Surrogate-model predictions

HfIr3(111)/Pd3B(010) interface | surrogate r²SCAN+rVV10 | work of interfacial separation 3.48 J/m²
NiGe(001)/TaC(100) interface | surrogate r²SCAN+rVV10 | work of interfacial separation 1.86 J/m²
Mo3Ga(100)/Mo3Te4(10-11) interface | surrogate r²SCAN+rVV10 | work of interfacial separation 2.38 J/m²
FeNi3(100)/Fe2O3(10-11) interface | surrogate r²SCAN+rVV10 (remark: this method failed a lab check: work of separation) | work of interfacial separation 2.28 J/m²
Au(100)/HoTe(100) interface | surrogate r²SCAN+rVV10 | work of interfacial separation 1.85 J/m²
Pnma PtSi(011) on Pm-3m Ti3AlC(111) | surrogate r²SCAN+rVV10 | work of interfacial separation 3.54 J/m²
rock-salt NbN(100)/HfO2(001) [Pbca] interface | surrogate r²SCAN+rVV10 (remark: this method failed a lab check: work of separation) | work of interfacial separation 1.79 J/m²
Cs2PbCl6(100)/NaI(100) interface | surrogate r²SCAN+rVV10 | work of interfacial separation 0.11 J/m²
CoGa3(111)/Al5C3N(0001) interface | surrogate r²SCAN+rVV10 (remark: this method failed a lab check: work of separation) | work of interfacial separation 1.18 J/m²
Os(10-11)/YRh2(100) interface | surrogate r²SCAN+rVV10 | work of interfacial separation 4.51 J/m²
MgS(100)/Tm2O2S(01-11) interface | surrogate r²SCAN+rVV10 | work of interfacial separation 1 J/m²
Pnma NdBO3(100) on Pmc21 AlGaN2(100) [wurtzite (11-20)] | surrogate r²SCAN+rVV10 | work of interfacial separation 1.82 J/m²